Estimated by a model fitted to DFT

Si, diffusion of the H_Si-v_Si complex, q = -1 by surrogate HSE06 -> migration barrier 1.81 eV
GeO2 (P3121), B migration by the interstitial mechanism, α-quartz, charge -1 by ML-predicted HSE06 -> migration barrier 2.04 eV
CdTe, diffusion of the Zr_Cd-v_Cd complex, q = 0 by surrogate r2SCAN -> migration barrier 1.33 eV
MgO, Cr_i migration, q = 0 by surrogate r2SCAN -> migration barrier 0.48 eV
TaN (P-6m2), Pt migration by the vacancy mechanism, WC-type, on N's site, paired with a vacancy of N by ML-r2SCAN -> migration barrier 4.88 eV
ZnTe, Mo_i migration, q = +2 by ML-predicted r2SCAN -> migration barrier 1.03 eV
Ir, B_i migration by ML-predicted r2SCAN -> migration barrier 1.29 eV
C (Fd-3m, cubic), O_i migration, diamond-cubic, q = 0 by ML-r2SCAN -> migration barrier 3.35 eV